# Neural-network predictions for possibly hypothetical materials (not first-principles results)

| crystal | symmetry | system | method | result |
|---|---|---|---|---|
| Cu₆La₄CaTe₁₀ | P4̄n2 | - | ML-DFT-r2SCAN | hole effective mass mh* 0.64 m_e |
| Ca3BiSb | R-3m | carriers: holes | ML-HSE06 with spin-orbit coupling where it matters, averaged at 300 K, over all directions | direction-averaged hole mass from HSE06 0.44 m_e |
| Ga₂Ca₃As₄ | C2/c | - | ML-r2SCAN+rVV10 | hole effective mass mh* 0.268 m_e |
| SnFe₂ZnO₆ | R3 | - | ML-r2SCAN+U | hole effective mass mh* 3.16 m_e |
| ReCs₂C₂N₅ | R3̄c | - | ML-DFT-r2SCAN | hole effective mass mh* 3.6 m_e |
| SrYCuTe3 | Cm | - | ML-r2SCAN+rVV10 | hole effective mass mh* 0.50 m_e |
| Bi(SeO3)Cl | P21/m | - | ML-DFT-r2SCAN | hole effective mass mh* 3.23 m_e |
| ScK₃Ge₂O₆ | C2/m | - | ML-DFT-r2SCAN | hole effective mass mh* 1.44 m_e |
| C12H8Br2TiO4S8 | P-1 | - | ML-r2SCAN+rVV10 | hole effective mass mh* 4.9 m_e |
| CoAlIO6 | P-31c | - | ML-DFT-r2SCAN | hole effective mass mh* 10.4 m_e |
| FeK₄O₃ | P1̄ | - | ML-r2SCAN+U+rVV10 | hole effective mass mh* 21.8 m_e |
| TiMg₄Ge₃O₁₂ | P1 | - | ML-DFT-r2SCAN | hole effective mass mh* 5.4 m_e |